Surrogate-model predictions

* Pt(111) on CoSi(001) (FeSi structure): estimated r²SCAN+rVV10 (remark: this method has passed no lab check, and failed one on pairs that react) work of separation (WoS) 3.82 J m-2
* arsenic triselenide (010) covered by cubic germanium telluride (100): estimated r²SCAN+rVV10 work of interfacial separation 0.33 J m-2
* lanthanum(111)/Ta-terminated tantalum nitride (0001) (tungsten carbide type): estimated r²SCAN+rVV10 (remark: this method has passed no lab check, and failed one on pairs that react) work of separation (WoS) 3.14 J m-2
* germanium(111) covered by ErMg(111): estimated r²SCAN+rVV10 (remark: this method failed a lab check: work of separation) work of interfacial separation 2.65 J m-2
* P63/m Nb3Se4(10-10) on Pmmn Cu3Al(100): estimated r²SCAN+rVV10 work of interfacial separation 1.43 J m-2
* I4/m Nb5Se4(110) on Pm-3n Nb3Ge(110): estimated r²SCAN+rVV10 work of interfacial separation 2.59 J m-2
* VNi3(112) covered by PtCoO2(0001): estimated r²SCAN+rVV10 work of interfacial separation 6.13 J m-2
* Pm-3m HfRu(110) on Pnma PdSi(111): estimated r²SCAN+rVV10 work of interfacial separation 3.91 J m-2
* germanium(100) covered by copper diselenide (101): estimated r²SCAN+rVV10 (remark: this method failed a lab check: work of separation) work of interfacial separation 1.22 J m-2
* cadmium bromide (0001) [4H polytype] covered by vanadium aluminum carbide (0001): estimated r²SCAN+rVV10 (remark: this method failed a lab check: work of separation) work of interfacial separation 1.28 J m-2
* Ti3O(10-11) covered by molybdenum phosphide (10-11): estimated r²SCAN+rVV10 work of interfacial separation 4.16 J m-2
* tantalum pentoxide (100) covered by cesium(110): estimated r²SCAN+rVV10 (remark: this method failed a lab check: work of separation) work of interfacial separation 0.98 J m-2
* rubidium chloride (100) covered by Ta2Te3(20-1): estimated r²SCAN+rVV10 (remark: this method failed a lab check: work of separation) work of interfacial separation 0.22 J m-2
* zirconium(0001)/matlockite-structured bismuth oxychloride (001): estimated r²SCAN+rVV10 (remark: this method failed a lab check: a work of adhesion's change between two substrates) work of separation (WoS) 2.05 J m-2
* strontium(001)/CuAl2-structured ditantalum silicide (112): estimated r²SCAN+rVV10 (remark: this method has passed no lab check, and failed one on pairs that react) work of separation (WoS) 1.84 J m-2
* vanadium(100) covered by CuAl(11-2): estimated r²SCAN+rVV10 work of interfacial separation 3.64 J m-2